Predictions of a model fitted to DFT for materials that may not exist (not calculations).

We ran ML-HSE06 with spin–orbit coupling on the HgMgTe (12.5% Hg)/CdTe interface on MgTe(110) (remark: this method failed a lab check) and found that its valence band offset (first layer relative to the second layer) is -0.56 eV. When ZnTe/Cd0.75Mg0.25Te on InAs(001) is calculated with ML-HSE06 with spin–orbit coupling (remark: this method failed a lab check), the valence band offset (first layer relative to the second layer) is 0.00 eV. When In0.375Ga0.625As0.875Sb0.125/GaAs0.8125P0.1875 on InP(001) is calculated with ML-HSE06 with spin–orbit coupling (remark: this method failed a lab check), the valence band offset (first layer relative to the second layer) is 0.02 eV. We ran ML-HSE06 with spin–orbit coupling on In0.25Al0.75P/Al0.125Ga0.875As0.625Sb0.375 on InP(001) (remark: this method failed a lab check) and found that its valence band offset (first layer relative to the second layer) is -0.88 eV. We ran ML-HSE06 with spin–orbit coupling on the HgMgS (6.25% Hg)/Ge interface on Ge(001) (remark: this method failed a lab check) and found that its valence band offset (first layer relative to the second layer) is -2.40 eV. When AlAs/Si0.46875Ge0.53125 on Si0.75Ge0.25(001) is calculated with ML-HSE06 with spin–orbit coupling (remark: this method failed a lab check), the valence band offset (first layer relative to the second layer) is -0.69 eV. When the In0.5625Al0.1875Ga0.25As/InP interface on GaAs(001) is calculated with ML-HSE06 with spin–orbit coupling (remark: this method failed a lab check), the valence band offset (first layer relative to the second layer) is 0.39 eV. When InAs/Al0.125Ga0.875As0.875Sb0.125 on InP(001) is calculated with ML-HSE06 with spin–orbit coupling (remark: this method failed a lab check), the valence band offset (first layer relative to the second layer) is -0.04 eV. When Al0.8125Ga0.1875As/GaAs on ZnSe(001) is calculated with ML-HSE06 with spin–orbit coupling (remark: this method failed a lab check), the valence band offset (first layer relative to the second layer) is -0.48 eV. We ran ML-HSE06 with spin–orbit coupling on the InGaAs (18.75% In)/MgSSe (6.25% Se) interface on AlAs0.3125Sb0.6875(001) (remark: this method failed a lab check) and found that its valence band offset (first layer relative to the second layer) is 2.18 eV. We ran ML-HSE06 with spin–orbit coupling on the In0.125Al0.4375Ga0.4375Sb/ZnTe interface on GaSb(001) (remark: this method failed a lab check) and found that its valence band offset (first layer relative to the second layer) is 0.62 eV. When the Zn0.71875Ge0.28125/SiGe (59.375% Ge) interface on GaAs(001) is calculated with ML-HSE06 with spin–orbit coupling (remark: this method failed a lab check), the valence band offset (first layer relative to the second layer) is -0.10 eV. When the Cd0.25Mg0.75S0.1875Se0.8125/HgMgSe (25% Hg) interface on Zn0.375Cd0.625Se(001) is calculated with ML-HSE06 with spin–orbit coupling (remark: this method failed a lab check), the valence band offset (first layer relative to the second layer) is -0.31 eV. We ran ML-HSE06 with spin–orbit coupling on Hg0.3125Cd0.6875S0.125Te0.875/GaAs0.875P0.125 on GaSb(001) (remark: this method failed a lab check) and found that its valence band offset (first layer relative to the second layer) is -0.10 eV. We ran ML-HSE06 with spin–orbit coupling on the InGaAs (43.75% In)/GaAsSb (68.75% Sb) interface on InAs(001) (remark: this method failed a lab check) and found that its valence band offset (first layer relative to the second layer) is -0.32 eV. We ran ML-HSE06 with spin–orbit coupling on the In0.5Ga0.5As0.25P0.75/GaAsP (87.5% P) interface on AlAs(001) (remark: this method failed a lab check) and found that its valence band offset (first layer relative to the second layer) is -0.07 eV. We ran ML-HSE06 with spin–orbit coupling on the InAsP (56.25% P)/In0.875Al0.125As0.875Sb0.125 interface on InP(110) (remark: this method failed a lab check) and found that its valence band offset (first layer relative to the second layer) is -0.42 eV. We ran ML-HSE06 with spin–orbit coupling on the AlGaP (25% Al)/GaAsP (6.25% P) interface on GaAs(001) (remark: this method failed a lab check) and found that its valence band offset (first layer relative to the second layer) is -0.42 eV. We ran ML-HSE06 with spin–orbit coupling on the GaSb/Zn0.1875Cd0.8125Se0.75Te0.25 interface on InAs0.0625P0.9375(110) (remark: this method failed a lab check) and found that its valence band offset (first layer relative to the second layer) is 1.27 eV. When the InAlP (68.75% In)/In0.3125Al0.25Ga0.4375As0.1875P0.8125 interface on GaAs(001) is calculated with ML-HSE06 with spin–orbit coupling (remark: this method failed a lab check), the valence band offset (first layer relative to the second layer) is -0.08 eV. We ran ML-HSE06 with spin–orbit coupling on GaAs0.75Sb0.25/In0.4375Al0.4375Ga0.125P on InAs(001) (remark: this method failed a lab check) and found that its valence band offset (first layer relative to the second layer) is 0.70 eV. When In0.8125Ga0.1875As0.9375P0.0625/AlP on GaAs0.8125P0.1875(001) is calculated with ML-HSE06 with spin–orbit coupling (remark: this method failed a lab check), the valence band offset (first layer relative to the second layer) is 1.22 eV. We ran ML-HSE06 with spin–orbit coupling on GaAs0.5625Sb0.4375/Ga on In0.625Al0.375As(001) (remark: this method failed a lab check) and found that its valence band offset (first layer relative to the second layer) is 0.05 eV. When the Hg0.375Mg0.625S0.8125Se0.1875/CdMgS (81.25% Cd) interface on AlAs0.75P0.25(001) is calculated with ML-HSE06 with spin–orbit coupling (remark: this method failed a lab check), the valence band offset (first layer relative to the second layer) is 0.17 eV.